# Properties predicted by machine learning for real and hypothetical materials (not first-principles results)

Q: What does ML-r2SCAN with HSE06 band edges give for Mg on the Al site in triclinic BaAl2P4O14 (P-1) (remark: further charges may be stable)?
A: The transition level above valence band (0/-1) is 1.79 eV.

Task: estimate the ML-r2SCAN with HSE06 band edges result for F on the S site in orthorhombic Ag2SrSiS4 (I222) (remark: further charges may be stable).
Answer: transition level above valence band (0/-1) 0.90 eV

Task: estimate the ML-DFT-HSE06 result for Se vacancy in KLiZnSe2 (I-4m2) (remark: further charges may be stable).
Answer: transition level above valence band (0/-1) 2.84 eV

Task: estimate the ML-r2SCAN with HSE06 band edges result for an O self-interstitial in rhombohedral SnSrO3 (R-3) (remark: further charges may be stable).
Answer: transition level above valence band (0/-1) 2.99 eV

Q: What does ML-r2SCAN with HSE06 band edges give for a Mg antisite on the S site in monoclinic Mg3Se2S (Pm) (remark: further charges may be stable)?
A: The transition level above valence band (0/-1) is 3.64 eV.

Task: estimate the ML-DFT-HSE06 result for Al on the O site in monoclinic Sn3Ba2O8 (C2/m) (remark: further charges may be stable).
Answer: transition level above valence band (0/-1) 3.39 eV

Q: What does ML-DFT-HSE06 give for As vacancy in Ga3AlAs4 (P-43m) (remark: further charges may be stable)?
A: The transition level above valence band (0/-1) is 0.97 eV.

Task: estimate the ML-DFT-HSE06 result for N on S's site in Li6Y2Zr3FeS13 (C2/m) (remark: further charges may be stable).
Answer: transition level above valence band (0/-1) 0.39 eV

Q: What does ML-DFT-HSE06 give for N on the O site in monoclinic ZnMg3O4 (Cm) (remark: further charges may be stable)?
A: The transition level above valence band (0/-1) is 2.35 eV.

Task: estimate the ML-DFT-HSE06 result for Sn on Sc's site in Sc2(CN2)3 (C2) (remark: further charges may be stable).
Answer: transition level above valence band (0/-1) 2.09 eV

Q: What does ML-r2SCAN with HSE06 band edges give for a missing Na atom in rhombohedral Ta3Na17S16 (R-3m) (remark: further charges may be stable)?
A: The transition level above valence band (0/-1) is 1.01 eV.

Q: What does ML-r2SCAN with HSE06 band edges give for F on the S site in trigonal Cu2CaS2 (P-3m1) (remark: further charges may be stable)?
A: The transition level above valence band (0/-1) is 1.80 eV.

Q: What does ML-r2SCAN with HSE06 band edges give for Nb on the Si site in beta-SiB3 (remark: further charges may be stable)?
A: The transition level above valence band (0/-1) is 1.79 eV.

Task: estimate the ML-r2SCAN+rVV10 with HSE06 band edges result for a missing Ga atom in orthorhombic GaLuSbPS8 (I222) (remark: further charges may be stable).
Answer: transition level above valence band (0/-1) 0.94 eV

Q: What does ML-DFT-HSE06 give for F on the S site in monoclinic SnRhS (P21/c) (remark: further charges may be stable)?
A: The transition level above valence band (0/-1) is 0.27 eV.

Q: What does ML-r2SCAN+rVV10 with HSE06 band edges give for a missing Ga atom in tetragonal Ga2CdTe4 (I-4) (remark: further charges may be stable)?
A: The transition level above valence band (0/-1) is 0.53 eV.

Q: What does ML-r2SCAN with HSE06 band edges give for a Ca antisite on the Se site in rhombohedral PbCaSe2 (R-3m) (remark: further charges may be stable)?
A: The transition level above valence band (0/-1) is 1.48 eV.

Task: estimate the ML-DFT-HSE06 result for Br on the O site in trigonal La2O2Te (P-3m1) (remark: further charges may be stable).
Answer: transition level above valence band (0/-1) 2.15 eV

Task: estimate the ML-r2SCAN with HSE06 band edges result for Si on the Zn site in orthorhombic Zn2MgO3 (Imm2) (remark: further charges may be stable).
Answer: transition level above valence band (0/-1) 3.77 eV

Task: estimate the ML-DD-RSH-CAM result for interstitial H in Ba2Nb2O7 (Cmc21) (remark: further charges may be stable).
Answer: transition level above valence band (0/-1) 4.97 eV

Task: estimate the ML-r2SCAN+rVV10 with HSE06 band edges result for As on the Te site in tetragonal Al2CaTe4 (P4/nbm) (remark: further charges may be stable).
Answer: transition level above valence band (0/-1) 0.54 eV

Q: What does ML-DD-RSH-CAM give for O on the Cl site in orthorhombic BeCl2 (Ibam) (remark: further charges may be stable)?
A: The transition level above valence band (0/-1) is 4.11 eV.

Q: What does ML-r2SCAN with HSE06 band edges give for Si on V's site in ZnV2O6 (Pbcn) (remark: further charges may be stable)?
A: The transition level above valence band (0/-1) is 1.30 eV.

Q: What does ML-r2SCAN with HSE06 band edges give for Li on the H site in triclinic C22H28N2O6 (P-1) (remark: further charges may be stable)?
A: The transition level above valence band (0/-1) is 3.56 eV.